SrPt2MnMo2O8 (P-3, no. 147)
functional: ML-r²SCAN+U and HSE06
highest polar longitudinal optical phonon frequency: 846 1/cm

KCrI3 (C2/c, no. 15), at T = 300 K
functional: ML-r²SCAN+U+rVV10
frequency at 50% cumulative lattice thermal conductivity: 22.1 1/cm

Fr(AlO4)2 (C2/m, no. 12)
functional: ML-r²SCAN+rVV10 and HSE06
highest polar longitudinal optical phonon frequency: 1294 1/cm

BaIn2Se4 (Cc, no. 9)
functional: ML-r²SCAN+rVV10 shifted to the HSE06 gap
birefringence value (Δn) at λ = 589 nm: 0.151

LaAl4Ru (Pmma, no. 51)
functional: ML-r2SCAN
volume-normalised absorption cross-section of a small spherical particle in water over 400–700 nm: 13.1 μm²/μm³

Sr4Ge8P3Au4Se (R-3m, no. 166)
functional: ML-r2SCAN
imaginary permittivity ε″ at 633 nm: 13.4

ordered In0.5Ga1.5Co (Cmcm, no. 63)
functional: ML-r2SCAN
interconnect figure of merit ρλ: 22.0 ×10⁻¹⁶ Ω m²

ZrRhPd2 (P4mm)
functional: ML-r2SCAN
reflectance (λ = 633 nm): 51.4 %

tetrachloroplumbane (P21/c, no. 14)
functional: ML-r²SCAN + SOC
α (VB spin splitting): 0.0000 eV Å

Nb4AuSnB2 (Fm-3, no. 202)
functional: ML-r2SCAN
Fermi-level DOS including spin-orbit effects: 0.500 per eV per atom

Cs8Y7TlGe2Te17 (P63/mmc)
functional: ML-r²SCAN+rVV10
constant-volume specific heat capacity at 298 K: 0.203 J g⁻¹ K⁻¹

Ba4B2OP4 (Cmce, no. 64)
functional: ML-r²SCAN shifted to the HSE06 gap
threshold energy for direct absorption of 1 per micrometer: 2.30 eV

Sr2Mg6Zr14Al7Au10 (P3m1)
functional: ML-r2SCAN
ε″ (interband, 0.75 eV): 38.5

Y3CuAu2 (Cmmm)
functional: ML-r2SCAN
Fermi velocity v_F (rms): 6.14 ×10⁵ m/s

Ag2HgGeSe2S2 (C2, no. 5)
functional: ML-r²SCAN and r²SCAN+rVV10
birefringence δ: 0.146

HgGa4P4Se (R3m, no. 160), Si at the Ga position (Si_{Ga}), growth conditions giving the lowest defect formation energy
functional: ML-r²SCAN with HSE06 band edges
remark: further charges may be stable
formation energy E_f of the defect with charge -1 for a Fermi level at the top of the valence band: 3.22 eV